According to ML-HSE06+SOC, the junction between InSb and Al0.25In0.75As, pseudomorphic on GaSb(110) (remark: this method failed a lab check) has an electron barrier from the first layer into the second of -0.56 eV.
At the ML-r²SCAN on a learned potential's paths level, Sn migration by the vacancy mechanism in ZnSn2 [R-3m] (path: the easiest) shows a migration barrier of 0.22 eV.
According to ML-r²SCAN+D3, amorphous S32Sb11Te57 (remark: a learned potential made the glass) has a formation energy of 0.04 eV/atom.
According to ML-r²SCAN+rVV10, Ba2ScGaSe5 [Cmc21] (at 300 K) has an isotopically pure lattice thermal conductivity of 1.98 W/(m K).
According to ML-r2SCAN meta-GGA, Ba2Li2Y2Se3S3 [Cmcm] (at 300 K) has an isotopically pure lattice thermal conductivity of 2.82 W/(m K).
According to ML-r²SCAN+rVV10, the Na3AsTeSe3 (11-20) surface [R3m] has an ionization potential of 4.35 eV.
According to ML-r2SCAN meta-GGA, the CaGa2SiP4 (010) surface [Pmn2_1] has a surface energy of 0.57 J/m².
At the ML-r²SCAN+rVV10 level, a Ta(110) coating on Al-terminated 211 MAX-structured V2AlC(0001) (remark: this method failed a lab check) shows a work of separation of 4.32 J/m².